Surrogate-model predictions

[ML-predicted r2SCAN+rVV10] hexagonal Nb3S4(10-10) grown on tetragonal Ta3B2(100): work of separation per unit area = 3.5 J/m²
[ML-predicted r2SCAN+rVV10] orthorhombic Cu2SnTe3(101) grown on rhombohedral YI3(0001) (remark: this method failed a lab check: work of separation): work of separation per unit area = 0.2 J/m²
[ML-predicted r2SCAN+rVV10] Cmcm Nb2B3(010) on P-31m Ta2N(10-10): work of separation per unit area = 4 J/m²
[ML-predicted r2SCAN+rVV10] P4/mmm FePt(001) on P-3m1 MgAl2C2(10-11) (remark: this method failed a lab check: work of separation): work of separation per unit area = 2.1 J/m²
[ML-predicted r2SCAN+rVV10] orthorhombic AlGaN2(010) [wurtzite (10-10)] grown on wolframite-type ZnWO4(010): work of separation per unit area = 1.7 J/m²
[ML-predicted r2SCAN+rVV10] cubic MgTe2(100) grown on SiO2(110) (I-42d): work of separation per unit area = 1.3 J/m²
[ML-predicted r2SCAN+rVV10] R-3 ZnPtF6(01-12) on P63mc GaN(10-10): work of separation per unit area = 1.1 J/m²
[ML-predicted r2SCAN+rVV10] P63/mmc Hf(10-11) on C2/m NbSb2(10-1): work of separation per unit area = 2.6 J/m²
[ML-predicted r2SCAN+rVV10] scheelite-type CaZnF4(001) grown on cubic C(110): work of separation per unit area = 0.3 J/m²
[ML-predicted r2SCAN+rVV10] CsCl-type YAg(110) grown on rhombohedral NaErS2(10-14) (remark: this method failed a lab check: work of separation): work of separation per unit area = 1.2 J/m²
[ML-predicted r2SCAN+rVV10] face-centered cubic Rh(111) grown on apatite Ca5P3O12F(0001) (remark: this method failed a lab check: work of separation): work of separation per unit area = 0.6 J/m²
[ML-predicted r2SCAN+rVV10] rhombohedral RbLaS2(0001) grown on cubic Rb2PbCl6(111): work of separation per unit area = 0.4 J/m²
[ML-predicted r2SCAN+rVV10] CsCl-type TiRe(110) grown on orthorhombic Ag2O3(010) (remark: this method failed a lab check: work of separation): work of separation per unit area = 9 J/m²
[ML-predicted r2SCAN+rVV10] tetragonal Mo5Si3(110) grown on rhombohedral RbLuO2(10-14) (remark: this method failed a lab check: work of separation): work of separation per unit area = 1 J/m²
[ML-predicted r2SCAN+rVV10] cubic YH2(110) grown on fcc Cu(111): work of separation per unit area = 2 J/m²
[ML-predicted r2SCAN+rVV10] orthorhombic TiGe2(010) grown on tetragonal FeGa3(001) (remark: this method failed a lab check: work of separation): work of separation per unit area = 2.3 J/m²
[ML-predicted r2SCAN+rVV10] rhombohedral PdCoO2(0001) grown on rhombohedral Ti2O3(0001): work of separation per unit area = 4.8 J/m²
[ML-predicted r2SCAN+rVV10] Fm-3m Cu(110) on Pm-3m RuAl(100): work of separation per unit area = 4.1 J/m²
[ML-predicted r2SCAN+rVV10] Na(110) bonded to InTaO4(−111) (remark: this method failed a lab check: a work of adhesion's change between two substrates): interface separation energy = 1.5 J/m²
[ML-predicted r2SCAN+rVV10] Re(0001) bonded to Al-terminated Ta2AlC(0001) (remark: this method has passed no lab check, and failed one on pairs that react): interface separation energy = 4.3 J/m²
[ML-predicted r2SCAN+rVV10] cubic PtSn2(111) grown on ζ-Fe2N-type W2C(010): work of separation per unit area = 2.6 J/m²
[ML-predicted r2SCAN+rVV10] monoclinic MoTe2(001) grown on chalcopyrite AgGaTe2(101) (remark: this method failed a lab check: work of separation): work of separation per unit area = 0.2 J/m²
[ML-predicted r2SCAN+rVV10] Ca(111) bonded to MgF2(100) (remark: this method failed a lab check: a work of adhesion's change between two substrates): interface separation energy = 0.5 J/m²
[ML-predicted r2SCAN+rVV10] cubic V3Sb(100) grown on cubic RbF(100) (remark: this method failed a lab check: work of separation): work of separation per unit area = 0.8 J/m²